# Values estimated by a neural network for known or invented materials (not calculations)

When K on Ba's site in Ba3SbN (P63/mmc) (in the growth that favours it most) is calculated with ML-r²SCAN+rVV10 with HSE06 band edges (remark: further charges may be stable), the formation energy (E_F = E_g/2) is 0.38 eV.

When Gd6Tm4Te5C5 (No. 1) is calculated with ML-HSE06 (remark: 4f levels left out), the estimated energy gap is 0.13 eV.

We ran ML-r²SCAN on an isolated As solute atom in Mn (No. 217) and found that its heat of solution ΔH_sol from the pure element is -0.68 eV.

We ran ML-r²SCAN on Nb in hcp Co at 600 K and found that its Gibbs free energy of grain boundary segregation is -0.49 eV.

When a substitutional lithium impurity at the strontium site in SrMg5Bi4 (No. 164) (defect formation energy minimized over growth conditions) is calculated with ML-r²SCAN+rVV10 with HSE06 band edges (remark: further charges may be stable), the formation energy (E_F = E_g/2) is 0.21 eV.

When AlGe31O64 (No. 5) is calculated with ML-r²SCAN, the estimated energy gap is 0.00 eV.

When KZr2F8 (No. 12) is calculated with ML-r²SCAN, the modulus of elasticity in shear is 34.4 GPa.

When a neutral vacant barium site in BaCa4Ag5 (No. 139) (Ba-rich) is calculated with ML-PBEsol, the defect formation enthalpy ΔH_f is 1.65 eV.